Approximate values from a learned model for materials that may not exist (not calculations).

[ML-r2SCAN+U] SrCo(AsO₄)₂ (0 0 1) (space group No. 12), from the bulk band edges: ionization potential = 4.7 eV
[ML-HSE06 hybrid DFT] Cs₃GaS₃ (1 0 2̄) (space group No. 14), from the bulk band edges: ionization potential = 4.1 eV
[ML-r2SCAN+rVV10] BaMg₂Bi₂ (101̄3) (space group No. 164), from the bulk band edges: ionization potential = 3.8 eV
[ML-r2SCAN meta-GGA] Rb₂TiTl₆O₈ (1 2̄ 0) (space group No. 1), from the bulk band edges: ionization potential = 4.5 eV